ordered CaSe₀.₂₅S₀.₇₅ (P-43m) was studied in ML-r²SCAN, where its longitudinal sound velocity vL equals 4.88 km/s.
Within ML-r²SCAN, Ni₃Au (P6₃mc) is found to have a longitudinal sound velocity vL of 4.61 km/s.
Within ML-r²SCAN, ZrW5Al2 (P-4m2) is found to have a longitudinal sound velocity vL of 5.32 km/s.
Y₃VPt₂ (Pmc2₁) was studied in ML-r²SCAN, where its longitudinal sound velocity vL equals 3.88 km/s.
Within ML-r²SCAN, Sr7ZrNi10Sn21 (P4/mmm) is found to have a longitudinal sound velocity vL of 4.09 km/s.
Nb₁₅Pd (Pm-3m) was studied in ML-r²SCAN, where its longitudinal sound velocity vL equals 5.23 km/s.
YMg9Bi2IrRu (Amm2) was studied in ML-r²SCAN, where its longitudinal sound velocity vL equals 4.07 km/s.
Within ML-r²SCAN, SrHf₃In₇Ga₆ (P4mm) is found to have a longitudinal sound velocity vL of 3.94 km/s.
Ra₅Y₂In₂Se₁₀ (C2/m) was studied in ML-r²SCAN+rVV10, where its longitudinal sound velocity vL equals 3.41 km/s.
Within ML-r²SCAN+rVV10, SnP2N4 (Pna21) is found to have a longitudinal sound velocity vL of 6.43 km/s.
Within ML-r²SCAN+rVV10, Sr5P4 (Cmce) is found to have a longitudinal sound velocity vL of 4.73 km/s.
Within ML-r²SCAN, Ba4TiSnGe2O12 (P-1) is found to have a longitudinal sound velocity vL of 5.89 km/s.
Within ML-r²SCAN, Sr2Pd6BBi (R-3m) is found to have a longitudinal sound velocity vL of 3.90 km/s.
Within ML-r²SCAN, Zr₃Ta₂Ga₆ (Pmmn) is found to have a longitudinal sound velocity vL of 5.24 km/s.
Within ML-r²SCAN, Sr₃Rh₄Ge₄ (I-43m) is found to have a longitudinal sound velocity vL of 4.79 km/s.
Within ML-r²SCAN, La₂RuAl₃ (Fmmm) is found to have a longitudinal sound velocity vL of 4.36 km/s.
Within ML-r²SCAN, TaFeRuN (Pmmm) is found to have a longitudinal sound velocity vL of 5.92 km/s.
Within ML-r²SCAN, Y₈C₃NS₄ (R-3m) is found to have a longitudinal sound velocity vL of 6.78 km/s.
Zr₂PdCu₃Ga₂ (P3m1) was studied in ML-r²SCAN, where its longitudinal sound velocity vL equals 5.30 km/s.
Within ML-r²SCAN, Bi₃NiN (Cmcm) is found to have a longitudinal sound velocity vL of 2.58 km/s.
Mg4CoNi2Cu (R-3m) was studied in ML-r²SCAN, where its longitudinal sound velocity vL equals 5.59 km/s.
Within ML-r²SCAN, Ca₃ZnSi₂ (P2₁/c) is found to have a longitudinal sound velocity vL of 5.46 km/s.
Sr₃YCoO₆ (R-3c) was studied in ML-r²SCAN+U, where its longitudinal sound velocity vL equals 6.34 km/s.
Ag₂PdBaTe₄ (P2/m) was studied in ML-r²SCAN+rVV10, where its longitudinal sound velocity vL equals 3.15 km/s.